Machine-learning estimates, not calculations

formula & method & remark & result \\
\hline
Pt(111)/baddeleyite-structured ZrO2(111) interface & ML-estimated r²SCAN+rVV10 & this method failed a lab check: a work of adhesion's change between two substrates & reversible work per unit area to separate the interface into two free surfaces 1.2 J/m^2 \\
SrCuAs(11-20)/Ge2Sb2Te5(0001) interface & ML-estimated r²SCAN+rVV10 & - & work per unit area to separate the interface into two free surfaces 0.7 J/m^2 \\
CeO2(110)/Bi2MgO6(110) interface & ML-estimated r²SCAN+rVV10 & - & work per unit area to separate the interface into two free surfaces 1.4 J/m^2 \\
P2/c ScTaO4(110) on R-3c Ga2O3(01-12) & ML-estimated r²SCAN+rVV10 & - & work per unit area to separate the interface into two free surfaces 1.4 J/m^2 \\
TmAu(111)/Sb(0001) interface & ML-estimated r²SCAN+rVV10 & - & work per unit area to separate the interface into two free surfaces 1.8 J/m^2 \\
Cd(10-10)/ZnAs(010) interface & ML-estimated r²SCAN+rVV10 & this method failed a lab check: work of separation & work per unit area to separate the interface into two free surfaces 1 J/m^2 \\
Sc(0001) on CaO(001) (rock salt structure) & ML-estimated r²SCAN+rVV10 & this method failed a lab check: a work of adhesion's change between two substrates & reversible work per unit area to separate the interface into two free surfaces 1.1 J/m^2 \\
Fe(100)/ThRh3(100) interface & ML-estimated r²SCAN+rVV10 & - & work per unit area to separate the interface into two free surfaces 5.5 J/m^2 \\
CaF2(110)/LaTaO4(001) interface & ML-estimated r²SCAN+rVV10 & - & work per unit area to separate the interface into two free surfaces 1.5 J/m^2 \\
Ta2N(11-2-1)/TmAu(100) interface & ML-estimated r²SCAN+rVV10 & - & work per unit area to separate the interface into two free surfaces 3.2 J/m^2 \\
CuAl(10-1)/CuAu(110) interface & ML-estimated r²SCAN+rVV10 & - & work per unit area to separate the interface into two free surfaces 2.9 J/m^2 \\
AgMg(110)/tetragonal zirconia-structured ZrO2(001) interface & ML-estimated r²SCAN+rVV10 & this method failed a lab check: a work of adhesion's change between two substrates & reversible work per unit area to separate the interface into two free surfaces 1.1 J/m^2 \\
TaSb2(20-1)/ZnPtF6(01-12) interface & ML-estimated r²SCAN+rVV10 & this method failed a lab check: work of separation & work per unit area to separate the interface into two free surfaces 0.7 J/m^2 \\
TaAs(103)/NiGe(101) interface & ML-estimated r²SCAN+rVV10 & - & work per unit area to separate the interface into two free surfaces 2.4 J/m^2 \\
Ti2AlC(0001)/Nb2Se9(010) interface & ML-estimated r²SCAN+rVV10 & this method failed a lab check: work of separation & work per unit area to separate the interface into two free surfaces 3.6 J/m^2 \\
Pm-3m Cu3Au(111) on P6/mmm HfB2(10-11) & ML-estimated r²SCAN+rVV10 & - & work per unit area to separate the interface into two free surfaces 3.2 J/m^2 \\
GaP(111)A/BeTe(111)B interface & ML-estimated r²SCAN+rVV10 & - & work per unit area to separate the interface into two free surfaces 2.1 J/m^2 \\
ZnSb2O6(101)/MgTa2O6(101) interface & ML-estimated r²SCAN+rVV10 & - & work per unit area to separate the interface into two free surfaces 3.4 J/m^2 \\
PtGe(001)/Ni(110) interface & ML-estimated r²SCAN+rVV10 & - & work per unit area to separate the interface into two free surfaces 3.4 J/m^2 \\
Sr4As2O(001)/ZnSb2O6(100) interface & ML-estimated r²SCAN+rVV10 & - & work per unit area to separate the interface into two free surfaces 1.3 J/m^2 \\
Cmcm YSi(010) on Pnma Sn2S3(001) & ML-estimated r²SCAN+rVV10 & this method failed a lab check: work of separation & work per unit area to separate the interface into two free surfaces 1.6 J/m^2 \\
SnF3(100)/Na3OCl(110) interface & ML-estimated r²SCAN+rVV10 & - & work per unit area to separate the interface into two free surfaces 0.5 J/m^2 \\
I4/mcm Hf2Si(101) on R-3m RbSmO2(10-14) & ML-estimated r²SCAN+rVV10 & this method failed a lab check: work of separation & work per unit area to separate the interface into two free surfaces 1.3 J/m^2 \\
LaRu2(110)/Ti2AlC(0001) interface & ML-estimated r²SCAN+rVV10 & - & work per unit area to separate the interface into two free surfaces 4.2 J/m^2 \\
Nb(110)/Ti-terminated Ti3AlC2(0001) interface & ML-estimated r²SCAN+rVV10 & this method has passed no lab check, and failed one on pairs that react & reversible work per unit area to separate the interface into two free surfaces 4.4 J/m^2 \\
Cd(10-11)/MoC(10-10) interface & ML-estimated r²SCAN+rVV10 & - & work per unit area to separate the interface into two free surfaces 2 J/m^2 \\
Nb3B2(100)/CaAg(001) interface & ML-estimated r²SCAN+rVV10 & - & work per unit area to separate the interface into two free surfaces 2.1 J/m^2 \\
Pt2Si(100)/ScAl3(111) interface & ML-estimated r²SCAN+rVV10 & - & work per unit area to separate the interface into two free surfaces 3.1 J/m^2 \\
TaB2(10-11)/Zr(0001) interface & ML-estimated r²SCAN+rVV10 & - & work per unit area to separate the interface into two free surfaces 4.3 J/m^2 \\
Pmmn Cu3Al(100) on Cmce Ga(100) & ML-estimated r²SCAN+rVV10 & - & work per unit area to separate the interface into two free surfaces 2.3 J/m^2 \\
Pm-3m ErMg(110) on Fd-3m LuRh2(110) & ML-estimated r²SCAN+rVV10 & - & work per unit area to separate the interface into two free surfaces 3.7 J/m^2 \\
RuAs2(010)/SrMg2N2(0001) interface & ML-estimated r²SCAN+rVV10 & - & work per unit area to separate the interface into two free surfaces 1.1 J/m^2 \\